Surrogate-model predictions

compound; theory; remark; work of separation per unit area [J/m²]
orthorhombic CoGe2 (110) on rock-salt InTe (110); estimated r²SCAN+rVV10; -; 1.55
Fm-3m BaO(100) on P-3m1 La2O2S(01-11); estimated r²SCAN+rVV10; -; 0.84
fcc Ni (100) on monoclinic CoGe (110); estimated r²SCAN+rVV10; -; 3.75
orthorhombic CaTi2O4 (001) on zircon-type GdVO4 (110); estimated r²SCAN+rVV10; this method failed a lab check: work of separation; 1.54